Surrogate-model predictions

P63/mmc Ti3SiC2(10-12) on Pa-3 PdAs2(100) by ML-estimated r2SCAN+rVV10 → work per unit area to separate the interface into two free surfaces 2.09 J/m2
P6/mmm TaB2(0001) on Pm-3m YbHg(100) by ML-estimated r2SCAN+rVV10 → work per unit area to separate the interface into two free surfaces 3.4 J/m2
Cmcm YGe (001)/P-62m Pd2Si (11-21) by ML-estimated r2SCAN+rVV10 → work per unit area to separate the interface into two free surfaces 2.36 J/m2
P2_1/c MoO2 (100)/P-3m1 PtSe2 (0001) by ML-estimated r2SCAN+rVV10 → work per unit area to separate the interface into two free surfaces 0.48 J/m2
Cmce Ga (111)/R-3m NaInSe2 (10-14) by ML-estimated r2SCAN+rVV10 (remark: this method failed a lab check: work of separation) → work per unit area to separate the interface into two free surfaces 0.73 J/m2
Pm-3m TbMg (110)/P4_2/nmc Nb4O5 (100) by ML-estimated r2SCAN+rVV10 → work per unit area to separate the interface into two free surfaces 2.94 J/m2
Pm-3m YbPd(110) on Fm-3m Co(100) by ML-estimated r2SCAN+rVV10 → work per unit area to separate the interface into two free surfaces 2.68 J/m2
Cmcm Y3Ge4 (001)/R-3m KErTe2 (0001) by ML-estimated r2SCAN+rVV10 (remark: this method failed a lab check: work of separation) → work per unit area to separate the interface into two free surfaces 0.4 J/m2
P6_3/m Nb3S4 (11-20)/R-3m LaCuO2 (11-20) by ML-estimated r2SCAN+rVV10 (remark: this method failed a lab check: work of separation) → work per unit area to separate the interface into two free surfaces 0.84 J/m2
I4/mmm In (001)/Pnma Co2Si (001) by ML-estimated r2SCAN+rVV10 → work per unit area to separate the interface into two free surfaces 2.33 J/m2
R-3m Y2C (10-14)/P6/mmm LaZn5 (10-10) by ML-estimated r2SCAN+rVV10 → work per unit area to separate the interface into two free surfaces 2.15 J/m2
P6_3/mmc V2AlC (0001)/Pm-3m ScRh3 (100) by ML-estimated r2SCAN+rVV10 → work per unit area to separate the interface into two free surfaces 5.89 J/m2
P6/mmm ZrB2 (10-11)/P6_3/mmc Nb4AlC3 (0001) by ML-estimated r2SCAN+rVV10 → work per unit area to separate the interface into two free surfaces 4.24 J/m2
Fm-3m Ir (100)/Fd-3m Ge (111) by ML-estimated r2SCAN+rVV10 (remark: this method failed a lab check: work of separation) → work per unit area to separate the interface into two free surfaces 3.67 J/m2
P4_2/mnm Ti2N (111)/Fm-3m Pt (110) by ML-estimated r2SCAN+rVV10 → work per unit area to separate the interface into two free surfaces 5.67 J/m2
P6_3/mmc Co (0001)/P4/mmm BaNb4O6 (001) by ML-estimated r2SCAN+rVV10 → work per unit area to separate the interface into two free surfaces 1.76 J/m2